Surrogate-model predictions

Na on Hf's site next to interstitial F in monoclinic HfO2 (space group P21/c) was studied in ML-predicted HSE06 hybrid DFT (remark: shallow levels aren't counted), where its (-/2-) CTL above the VBM equals 1.26 eV.

A pair made of substitutional Re on the Si site and substitutional N on the C site (ReSi–NC) in beta-silicon carbide was studied in ML-HSE06 hybrid DFT (remark: shallow levels aren't counted), where its (+/0) CTL above the VBM equals 1.88 eV.